These calculated values have been blurred a little, so none is exact.

For Al on Ga's site next to Sn on Ga's site in β-Ga2O3 (C2/m), the binding energy (positive if they attract) (Al_Ga(0) + Sn_Ga(+1) → Al_Ga–Sn_Ga(+1)) at the approximate r2SCAN meta-GGA level of theory is about -0.30 eV.
For a system consisting of Zr-site Ca next to O-site F (CaZr–FO) in monoclinic ZrO2 (P21/c), the approximate HSE06 hybrid DFT binding energy (positive if they attract) (Ca_Zr(-2) + F_O(+1) → Ca_Zr–F_O(-1)) is about 1.19 eV.
For La-site Al next to a missing O atom (AlLa–VO) in A-La2O3, approximate r2SCAN meta-GGA gives the binding energy (positive if they attract) (Al_La(0) + v_O(+2) → Al_La–v_O(+2)) as 0.35 eV.
The approximate r2SCAN meta-GGA binding energy (positive if they attract) (B_Si(+1) + La_Hf(-1) → B_Si–La_Hf(0)) for Si-site B next to Hf-site La (BSi–LaHf) in zircon-type HfSiO4 is 0.70 eV.
